Machine-learning estimates, not calculations

We ran ML-HSE06 on hafnium replacing a carbon atom paired with an extra, interstitial nickel atom in diamond (remark: shallow levels aren't counted) and found that its energy of the +2/+1 transition below the conduction band bottom is 4.84 eV.

When Na occupying one Hf site adjacent to the O vacancy in o-HfO2 (space group Pca21) is calculated with ML-estimated HSE06 (remark: shallow levels aren't counted), the ε(-3/-5) measured down from the conduction band edge is 0.31 eV.

We ran ML-estimated HSE06 on the P_In-Ti_In pair in bixbyite In2O3 (space group Ia-3) (remark: shallow levels aren't counted) and found that its +3/+1 transition level relative to the CBM (downward) is 0.3 eV.

When one Li atom in place of a host Al atom and the Ga-on-Al substitution on neighbouring sites in α-Al2O3 (space group R-3c) is calculated with ML-estimated HSE06 (remark: shallow levels aren't counted), the -1/-2 transition level relative to the CBM (downward) is 6.61 eV.

We ran ML-estimated HSE06 on Ge in place of one Si atom paired with a Pd_Si substitution in Si-I (remark: shallow levels aren't counted) and found that its transition level below conduction band (+2/+1) is 1.12 eV.

We ran ML-HSE06 on Ta in place of one Mo atom beside Sn substituting for Mo in 2H-MoS2 (space group P63/mmc) (remark: shallow levels aren't counted) and found that its CBM-referenced depth of ε(-1/-2) is 0.83 eV.

When a complex of a La atom occupying a Ga site and a N vacancy in wurtzite GaN (space group P63mc) is calculated with surrogate HSE06 (remark: shallow levels aren't counted), the depth of the 0/-1 level below the CBM is 0.09 eV.

We ran ML-HSE06 on the Ca_Ga-Zn_Ga complex in InGaZnO4 (space group P2/m) (an ordered alloy) (remark: shallow levels aren't counted) and found that its energy of the 0/-1 transition below the conduction band bottom is 2.34 eV.

We ran surrogate HSE06 on the Mo_Al-Re_Al pair in wurtzite AlN (remark: shallow levels aren't counted) and found that its energy of the +5/+4 transition below the conduction band bottom is 5.37 eV.

We ran ML-HSE06 on the Se_O-C_i pair in rutile TiO2 (remark: shallow levels aren't counted) and found that its +1/0 transition level relative to the CBM (downward) is 0.76 eV.

We ran ML-predicted HSE06 on Ti occupying one Hf site with the Se-on-O substitution as its nearest neighbour in zircon-type HfSiO4 (remark: shallow levels aren't counted) and found that its 0/-1 thermodynamic level below the CBM is 3.34 eV.

When one In atom in place of a host Zr atom adjacent to La on the Zr sublattice in monoclinic ZrO2 (space group P21/c) is calculated with ML-estimated HSE06 (remark: shallow levels aren't counted), the ε(0/-2) measured down from the conduction band edge is 3.9 eV.